Estimates for ideal, clean interfaces

Cs2HgO2(001)/SrTe(100) stack
functional: ML-r2SCAN+rVV10
work of separation: 0.2 J/m²

Au(110)/Rb2TeCl6(110) stack
functional: ML-r2SCAN+rVV10
remark: this method failed a lab check: work of separation
work of separation: 0.3 J/m²

NiGe(101)/Te2O5(100) stack
functional: ML-r2SCAN+rVV10
remark: this method failed a lab check: work of separation
work of separation: 1.8 J/m²

Rb3AuO(110)/AlAs(100) stack
functional: ML-r2SCAN+rVV10
work of separation: 0.7 J/m²

KZnF3(110)/BaGeF6(01-12) stack
functional: ML-r2SCAN+rVV10
work of separation: 1 J/m²

I4/mmm In(101) on P63/mmc Ti2GaN(0001)
functional: ML-r2SCAN+rVV10
work of separation: 3.1 J/m²

P-3m1 Ni2In3(0001) on Fm-3m TaC(100)
functional: ML-r2SCAN+rVV10
work of separation: 1.4 J/m²

In(001)/PbS(100) stack
functional: ML-r2SCAN+rVV10
remark: this method failed a lab check: work of separation
work of separation: 0.6 J/m²

TaB2(0001)/Cr5B3(112) stack
functional: ML-r2SCAN+rVV10
work of separation: 5.5 J/m²

CuSe2(010)/bcc W(110) stack
functional: ML-r2SCAN+rVV10
work of separation: 3.2 J/m²

Cu3Au(111)/spinel-structured ZnGa2O4(001) interface
functional: ML-r2SCAN+rVV10
remark: this method failed a lab check: a work of adhesion's change between two substrates
work of separation: 1.2 J/m²

F-43m GaAs(100) on R-3m RbTmO2(0001)
functional: ML-r2SCAN+rVV10
work of separation: 0.4 J/m²

P63/mcm Ti5Si3(10-10) on Pm-3m YPd3(111)
functional: ML-r2SCAN+rVV10
work of separation: 3.5 J/m²

F-43m ScPtSb(100) on P212121 BeO2H2(001)
functional: ML-r2SCAN+rVV10
work of separation: 0.9 J/m²

RuP2(010)/LiCl(100) stack
functional: ML-r2SCAN+rVV10
work of separation: 0.3 J/m²

I4/mmm La2BiO2(101) on Fm-3m ScN(100)
functional: ML-r2SCAN+rVV10
remark: this method failed a lab check: work of separation
work of separation: 0.9 J/m²

MoP(10-11)/Y6WO12(10-11) stack
functional: ML-r2SCAN+rVV10
remark: this method failed a lab check: work of separation
work of separation: 1.9 J/m²

Pnma PtSi(101) on Pm-3m HfRu(110)
functional: ML-r2SCAN+rVV10
work of separation: 3.8 J/m²

Al(100)/Sc2C(0001) stack
functional: ML-r2SCAN+rVV10
work of separation: 2.9 J/m²

TaN(10-10) (P-6m2)/cubic CdSe(100) stack
functional: ML-r2SCAN+rVV10
remark: this method failed a lab check: work of separation
work of separation: 0.4 J/m²

BP(111)B/MoSe2(0001) stack
functional: ML-r2SCAN+rVV10
work of separation: 0.4 J/m²

Pd(111)/BeTe(110) stack
functional: ML-r2SCAN+rVV10
remark: this method failed a lab check: work of separation
work of separation: 1.9 J/m²

Ir(100)/InTe(100) stack
functional: ML-r2SCAN+rVV10
work of separation: 2.7 J/m²

BaCu2S2(001)/BP(110) stack
functional: ML-r2SCAN+rVV10
work of separation: 1.6 J/m²

P-3m1 Ta2C(10-10) on Pm-3m TiIr3(100)
functional: ML-r2SCAN+rVV10
work of separation: 6.5 J/m²

Pd5B2(100)/ZrB2(11-20) stack
functional: ML-r2SCAN+rVV10
work of separation: 3.6 J/m²

Ir3Si(001)/β-W(110) stack
functional: ML-r2SCAN+rVV10
work of separation: 6 J/m²

Rh(110)/Xe(111) stack
functional: ML-r2SCAN+rVV10
remark: this method failed a lab check: work of separation
work of separation: 0.4 J/m²

TaSi2(0001)/CsPbCl3(100) stack
functional: ML-r2SCAN+rVV10
remark: this method failed a lab check: work of separation
work of separation: 1.1 J/m²

HfN(100)/Ta2Se3(10-1) stack
functional: ML-r2SCAN+rVV10
work of separation: 1.4 J/m²

I4/mmm WSi2(110) on F-43m InSb(111)A
functional: ML-r2SCAN+rVV10
remark: this method failed a lab check: work of separation
work of separation: 1.7 J/m²

TiC(100)/SrPd2(100) stack
functional: ML-r2SCAN+rVV10
work of separation: 2.1 J/m²